Machine-learning estimates, not calculations

Within ML-r2SCAN+rVV10, hexagonal Ti3Al (0001) grown on rhombohedral B13C2 (0001) is found to have a work of separation of 5.24 J/m².
cubic ZrMo2 (110) grown on orthorhombic Ru2Si (010) was studied in ML-r2SCAN+rVV10, where its work of separation equals 4.91 J/m².
Within ML-r2SCAN+rVV10, Pm-3n V3Si(100) on I-43d Cu15Si4(100) is found to have a work of separation of 3.87 J/m².
cubic Ni3Si (110) grown on tetragonal Mn2Au (110) was studied in ML-r2SCAN+rVV10, where its work of separation equals 3.67 J/m².
Within ML-r2SCAN+rVV10, cubic V3Ge (110) grown on tetragonal Mo5Si3 (110) is found to have a work of separation of 5.19 J/m².
Within ML-r2SCAN+rVV10, cubic HoMg (100) grown on cubic K2S (110) (remark: this method failed a lab check: work of separation) is found to have a work of separation of 0.79 J/m².
Within ML-r2SCAN+rVV10, orthorhombic ScAlO3 (100) grown on rhombohedral AlF3 (10-14) is found to have a work of separation of 2.87 J/m².
tetragonal W5Si3 (110) grown on cubic PrPt2 (110) was studied in ML-r2SCAN+rVV10, where its work of separation equals 3.72 J/m².
the interface between Ni (001) and baddeleyite-type HfO2 (111) was studied in ML-r2SCAN+rVV10 (remark: this method failed a lab check: a work of adhesion's change between two substrates), where its work of separation equals 1.66 J/m².
Pm-3m YZn(100) on Fd-3m YIr2(111) was studied in ML-r2SCAN+rVV10, where its work of separation equals 3.57 J/m².
Within ML-r2SCAN+rVV10, Fm-3m Co2MnSi(111) on Pnma TlF3(101) (remark: this method failed a lab check: work of separation) is found to have a work of separation of 3.9 J/m².
Within ML-r2SCAN+rVV10, R-3m Pt2Te3(0001) on Pnma IrSi(011) is found to have a work of separation of 0.98 J/m².
Within ML-r2SCAN+rVV10, tetragonal Mo5Ge3 (110) grown on orthorhombic Co2Si (100) is found to have a work of separation of 4.8 J/m².
orthorhombic ScGe (111) grown on orthorhombic CsO (011) was studied in ML-r2SCAN+rVV10 (remark: this method failed a lab check: work of separation), where its work of separation equals 0.38 J/m².
Within ML-r2SCAN+rVV10, tetragonal SrHCl (001) grown on tetragonal MgSiAs2 (110) is found to have a work of separation of 0.34 J/m².
Within ML-r2SCAN+rVV10, hexagonal TaS2 (0001) grown on tetragonal CuAl2 (110) is found to have a work of separation of 1.25 J/m².